Estimates only: a machine-learned model predicted what each named method would give, and no value below is a calculation or measurement. Some random noise has been added.

Applied to Ir(111)/rock salt-type TiN(110) with S at a dose of 1.1e15 cm^-2 between film and substrate (remark: not checked against measurements), ML-estimated r2SCAN gives the work of adhesion (energy per area to part the interface into relaxed surfaces, leaving the impurity where the energy is lower) as about 1.75 J/m2.
For Cd(0001) bonded to MnP-type NiGe(111) with 4.9e14 N atoms per square centimetre in between (remark: this method has passed no lab check, and failed one on pairs that react), the relaxed separation energy per unit area at the ML-estimated r2SCAN+rVV10 level of theory is 1.03 J/m2.
Using ML-estimated r2SCAN+rVV10, we find that the relaxed separation work (lower of the values for leaving the impurity on the film or on the substrate) for a layer of Ag(001) on a substrate of MgF2(110) (rutile structure) with 0.92 ML of F sandwiched between them (remark: this method failed a lab check: a work of adhesion's change between two substrates) is 1.3 J/m².
In this work, the film-substrate work of separation (including relaxation, with the impurity remaining on the surface where it is more stable) for W(110) bonded to Ta2C(01-11) (anti-CdI2 structure) with F at a dose of 3.4e14 cm^-2 in between (remark: this method has passed no lab check, and failed one on pairs that react) at the ML-estimated r2SCAN+rVV10 level is about 2.3 J/m2.
With ML-estimated r2SCAN+rVV10, the relaxed separation work (lower of the values for leaving the impurity on the film or on the substrate) for the Pd(001)/ZnO(10-10) (wurtzite structure) interface with O at a coverage of 0.45 ML (remark: this method failed a lab check: a work of adhesion's change between two substrates) is about 1.2 J/m².
Applied to the Sb(0001)/TaN-ended ε-TaN-type TaN(11-21) stack with N impurities at 3.6e14 cm⁻² between the layers (remark: not checked against measurements), ML-estimated r2SCAN gives the work of adhesion (energy per area to part the interface into relaxed surfaces, leaving the impurity where the energy is lower) as 0.1 J/m².
Next is Ti(0001)/WC-ended ζ-Fe2N-type W2C(110) with 7.5 C atoms per square nanometre between film and substrate (remark: not checked against measurements), where ML-estimated r2SCAN puts the work of separation at about 6.71 J/m².
What does ML-estimated r2SCAN+rVV10 give for the separation energy per unit area (after relaxation, impurity kept on the side that minimizes the energy) of a film of Pb(111) on MgO(110) (rock salt structure) with 0.93 ML of O at the interface (remark: this method failed a lab check: a work of adhesion's change between two substrates)? 1.11 J/m².
